Machine-learning estimates, not calculations

1. romarchite (SnO), pair made of a Be-for-Sn substitution and the H interstitial (Be_{Sn}–H_{i}): estimated HSE Eb (isolated defects minus complex) for EF = Ev + Eg/2 0.75 eV
2. ZrO2 (space group P21/c), Cu migration by the vacancy mechanism, monoclinic, on Zr's site, paired with a vacancy of Zr, charge -6: ML-estimated r²SCAN migration barrier 2.28 eV
3. α-GaN, pair made of an Al-for-Ga substitution and a Na-for-Ga substitution (AlGa–NaGa): ML-HSE Eb (isolated defects minus complex) for Al_{Ga}⁰ + Na_{Ga}⁰ ⇌ (Al_{Ga}-Na_{Ga})⁰ 0.09 eV
4. 4H-SiC (space group P63mc), K on C's site next to S on Si's site: ML-estimated HSE (remark: shallow levels aren't counted) triple donor level (3+/2+) above Ev 0.25 eV
5. monoclinic HfO2 (space group P2_1/c), pair made of an Al-for-Hf substitution and a Hf vacancy (AlHf–VHf): ML-HSE Eb (isolated defects minus complex) for Al_{Hf}⁻ + V_{Hf}⁰ ⇌ (Al_{Hf}-V_{Hf})⁻ 0.77 eV
6. C (space group Fd-3m), Ga on C's site next to Sn on C's site: ML-estimated HSE Eb (isolated defects minus complex) for Ga_{C}⁰ + Sn_{C}⁰ ⇌ (Ga_{C}-Sn_{C})⁰ 0.13 eV
7. hexagonal BN, pair made of an Ag-for-B substitution and a Sb-for-B substitution (AgB–SbB): ML-predicted HSE Eb (isolated defects minus complex) for neutral defects 3.75 eV
8. diamond-cubic Si, vacancy-assisted diffusion of substitutional Co on Si sites, -1 charge state: estimated r²SCAN migration barrier 1.35 eV